| Formula | Symmetry | Theory | Estimated bandgap energy [eV] |
|---|---|---|---|
| CoInO$_{3}$ | No. 33 | ML-r²SCAN | 1.2 |
| Li$_{2}$Ca$_{2}$Si$_{5}$O$_{13}$ | No. 2 | ML-r²SCAN | 5.6 |